# Values estimated by a neural network for real and hypothetical materials

[ML-r2SCAN meta-GGA] Ca5Zn6In5Rh4 (Amm2): maximum ρλ over the transport axes = 31.0 ×10⁻¹⁶ Ω m²
[ML-r2SCAN meta-GGA] NbVCr5Ge3B2 (Fmm2): maximum ρλ over the transport axes = 39.2 ×10⁻¹⁶ Ω m²
[ML-r2SCAN meta-GGA] Hf4Rh5Pt (C2/m): maximum ρλ over the transport axes = 34.5 ×10⁻¹⁶ Ω m²
[ML-r2SCAN meta-GGA] BaMgAg (R-3m): maximum ρλ over the transport axes = 28.4 ×10⁻¹⁶ Ω m²
[ML-r2SCAN+rVV10] Rh3As8 (R-3): maximum ρλ over the transport axes = 48.5 ×10⁻¹⁶ Ω m²
[ML-r2SCAN meta-GGA] Ca2AgTi2 (P4/mbm): maximum ρλ over the transport axes = 61 ×10⁻¹⁶ Ω m²
[ML-r2SCAN meta-GGA] LaZr3Al11Au2 (I-4m2): maximum ρλ over the transport axes = 57 ×10⁻¹⁶ Ω m²
[ML-r2SCAN meta-GGA] CaGa2Fe (C2/m): maximum ρλ over the transport axes = 58 ×10⁻¹⁶ Ω m²